README: all listed values are machine-learned estimates of what the stated method would give and should not be cited as calculations or measurements. Some random noise has been added.

This section concerns an interface holding 3.6 fluorine atoms per square nanometre between In (101) and SrMoO$_{3}$ (110) (cubic perovskite structure) (remark: not checked against measurements), whose impurity-modified work of separation in ML-predicted r2SCAN meta-GGA is about 0.0 J m-2.
In ML-predicted r2SCAN+rVV10, the impurity-modified work of separation associated with the Au (001)-on-MoB$_{2}$ (10$\bar{1}$4) (rhombohedral MoB$_{2}$ structure) interface carrying phosphorus at a coverage of 1/4 ML (remark: this method has passed no lab check, and failed one on pairs that react) is 2.2 J m-2.
The entry for Sb on O's site next to interstitial Nb in α-quartz SiO2 (P3221) records the ML-predicted HSE06 hybrid DFT association energy (neutral defects, energy cost of separating the pair) as 4.5 eV.
Next is Hf_Zn–Sn_Zn in cubic ZnS, where ML-predicted HSE06 hybrid DFT puts the binding energy of the complex (energy cost of separating the pair) for neutral defects at 1.24 eV.
Evaluating the relaxed work of separation for B-terminated HfB$_{2}$ (0001) (aluminium diboride structure) covered first with sulfur at a dose of 8.4e14 cm^-2 and then with Al (111) (remark: this method has passed no lab check, and failed one on pairs that react) with ML-predicted r2SCAN+rVV10 gives 1.75 J m-2.
The work of separation for Ta (110)/LiYF$_{4}$ (101) (scheelite structure) with nitrogen at a coverage of 0.92 ML between film and substrate (remark: this method failed a lab check: a work of adhesion's change between two substrates), according to ML-predicted r2SCAN+rVV10, is 0.8 J m-2.
For the binding energy for a single beryllium atom replacing Mo and the sulfur-on-Se substitution in adjacent positions in the MoSe$_{2}$ monolayer lattice (remark: all defects neutral), the ML-predicted HSE06 hybrid DFT value is 0.88 eV.
Entry for a film of RuAl (110) on Mg-terminated KMgF$_{3}$ (001) (cubic perovskite structure) with a sheet density of 7.4e14 chlorine atoms per cm² at the interface (remark: not checked against measurements): ML-predicted r2SCAN meta-GGA relaxed work of separation (impurity left on the energetically preferred surface) = 0.0 J m-2.
With ML-predicted r2SCAN meta-GGA, the relaxed work of separation (cost per unit area of detaching the film, with the impurity on the more favourable face) for Sb (0001) deposited over 3.1 atoms of boron per square nanometre on Ta$_{2}$Si (101) (CuAl2 structure) (remark: not checked against measurements) is about 1.6 J m-2.
The value we adopt for the ML-predicted r2SCAN meta-GGA interfacial work of separation of GeO$_{2}$ (110) (rutile structure) coated with CuPd (110), with oxygen impurities at 9.3e14 cm⁻² at the boundary (remark: not checked against measurements) is about 0.3 J m-2.
ML-predicted r2SCAN+rVV10 predicts the relaxed work of separation for Au (001) on C-terminated WC (0001) (tungsten carbide structure) with oxygen at 6.8 atoms per nm² where the two meet (remark: this method has passed no lab check, and failed one on pairs that react) to be 0.6 J m-2.
This section concerns Ir (111) on PtCoO$_{2}$ (01$\bar{1}$2) (delafossite structure) with 4.3 atoms/nm² of fluorine trapped beneath the film (remark: not checked against measurements), whose relaxed interfacial work of separation in ML-predicted r2SCAN meta-GGA is 0.9 J m-2.
For the Bi (0001)/MgB-terminated MgB$_{2}$ (10$\bar{1}$4) (aluminium diboride structure) interface after the addition of 7.8e14 atoms/cm² of manganese (remark: not checked against measurements), the ML-predicted r2SCAN meta-GGA work of separation (relaxed separated slabs minus the joined interface, per unit area, with the impurity on its preferred side) is 1.4 J m-2.
For the C–Fe complex (C_i–Fe_i) in diamond-cubic germanium (Fd-3m, No. 227), we find the ML-predicted HSE06 hybrid DFT E_bind (positive means attraction) for neutral pair from neutral constituents to be 1.9 eV.
For a system consisting of the Zn_i defect where Cr meets SiGe (100) (remark: an idealized interface), the ML-predicted r2SCAN meta-GGA solute segregation energy (energy with the dopant at its preferred interface site less that with it in the semiconductor) is -2.11 eV.
Density functional theory with ML-predicted r2SCAN meta-GGA puts the interface segregation energy for an extra vanadium atom between lattice sites at the junction of C$_{49}$-TiSi$_{2}$ and SiGe (110) (remark: an idealized interface) at -2.0 eV.
We consider Sb on Si (100) with chlorine at an interstitial site at the interface (remark: an idealized interface), for which the ML-predicted r2SCAN meta-GGA solute segregation energy (energy with the dopant at its preferred interface site less that with it in the semiconductor) is -4.12 eV.
